Estimated by a model fitted to DFT

Formula	Theory	Remark	Ideal work of separation (W_sep) [J/m^2]
P63/mmc AuSn(10-10) on Pnma Sr2Sn(001)	ML-r2SCAN+rVV10	this method failed a lab check: work of separation	1.49
Hf5Te4(110) on a LuNiSb(110) substrate	ML-r2SCAN+rVV10	this method failed a lab check: work of separation	1.36
scandium digermanide (021) on a tetragonal barium titanate (110) substrate	ML-r2SCAN+rVV10	this method failed a lab check: work of separation	1.21
scandium antimonide (100) on a bismuth diselenide (100) substrate	ML-r2SCAN+rVV10	this method failed a lab check: work of separation	0.9